compound, functional, remark, electron injection barrier [eV]
NbB(010) (Cmcm) contact to BaI2(001) (Pnma), ML-r²SCAN+rVV10 with HSE06 band edges, this method failed a lab check, 0.59
Ti2N(110) (P42/mnm) contact to KHoS2(10-14) (R-3m), ML-r²SCAN+rVV10 with HSE06 band edges, this method failed a lab check; 4f levels left out, 0.32
"HfN(100) (Fm-3m) contact to Ag3PS4(100) (Pmn21), fit 2", ML-r²SCAN+rVV10 with HSE06 band edges, this method failed a lab check, 0.64
Pd(100) (Fm-3m) contact to C(110) (Fd-3m), ML-r²SCAN+rVV10 with HSE06 band edges, this method failed a lab check, 4.09
YSe(100) (Fm-3m) contact to FeSi(110) (P213), ML-r²SCAN+rVV10 with HSE06 band edges, this method failed a lab check, 0.83
P6/mmm HfB2(10-11) on P4/nmm LaOCl(001), ML-r²SCAN+rVV10 with HSE06 band edges, this method failed a lab check, 1.55
Pm-3m FeNi3(100) on Fm-3m NaF(100), ML-r²SCAN+rVV10 with HSE06 band edges, this method failed a lab check, 3.09
RuAl(100) (Pm-3m) contact to Te(10-10) (P3121), ML-r²SCAN+rVV10 with HSE06 band edges, this method failed a lab check, 0.27
In(101) (I4/mmm) contact to YOF(01-12) (R-3m), ML-r²SCAN+rVV10 with HSE06 band edges, this method failed a lab check, 2.32
Fd-3m TiW(100) [bcc (100)] on 4H SiC(10-10), ML-r²SCAN+rVV10 with HSE06 band edges, this method failed a lab check, 1.52
P4/mmm TiAlN2(001) [rock salt (100)] on Ia-3 Gd2O3(110), ML-r²SCAN+rVV10 with HSE06 band edges, this method failed a lab check; 4f levels left out, 0.75
PdGe(101) (Pnma) contact to Ba5Nb4O15(0001) (P-3m1), ML-r²SCAN+rVV10 with HSE06 band edges, this method failed a lab check, 0.66
Sb2Te(0001) (P-3m1) contact to BaTe(100) (Fm-3m), ML-r²SCAN+rVV10 with HSE06 band edges, this method failed a lab check, 1.39
P4/mmm TiAlN2(001) [rock salt (100)] on Im-3 IrSb3(110), ML-r²SCAN+rVV10 with HSE06 band edges, this method failed a lab check, 0.85
Bi4Se3(0001) (R-3m) contact to TlAlF4(001) (P4/mmm), ML-r²SCAN+rVV10 with HSE06 band edges, this method failed a lab check, 2.60
FeNi3(110) (Pm-3m) contact to RuSb2(110) (Pnnm), ML-r²SCAN+rVV10 with HSE06 band edges, this method failed a lab check, -0.07
Fm-3m HfN(100) on P63mc InN(10-10), ML-r²SCAN+rVV10 with HSE06 band edges, this method failed a lab check, -0.75
Fd-3m YPt2(100) on P-3m1 Mg3Nb6O11(0001), ML-r²SCAN+rVV10 with HSE06 band edges, this method failed a lab check, 0.47
Sr(0001) (P63/mmc) contact to InGaZnO4(11-20) (R3m), ML-r²SCAN+rVV10 with HSE06 band edges, this method failed a lab check, -0.21
Pm-3m TaIr3(110) on Fm-3m PbF2(110), ML-r²SCAN+rVV10 with HSE06 band edges, this method failed a lab check, 1.90
Cmcm Fe3Al2Si4(010) on Cm ScAl3N4(010) [wurtzite (11-20)], ML-r²SCAN+rVV10 with HSE06 band edges, this method failed a lab check, 2.01
PdCoO2(0001) (R-3m) contact to Sr3Ti2O7(001) (I4/mmm), ML-r²SCAN+rVV10 with HSE06 band edges, this method failed a lab check, 0.44
AlB2(10-12) (P6/mmm) contact to CaO(100) (Fm-3m), ML-r²SCAN+rVV10 with HSE06 band edges, this method failed a lab check, 1.74
P4132 Mo3Al2C(100) on Pnnm FeSe2(101), ML-r²SCAN+rVV10 with HSE06 band edges, this method failed a lab check, 1.01